Properties predicted by machine learning:

Compound & Functional & Remark & Ideal work of separation [J m⁻²] \\
\hline
I4/mcm W5Si3(110) on Pm-3m TbHg(100) & ML-r²SCAN+rVV10 & this method failed a lab check & 3.5 \\
fcc Pt(111)/rhombohedral Bi2GeTe4(0001) interface & ML-r²SCAN+rVV10 & this method failed a lab check & 1.5 \\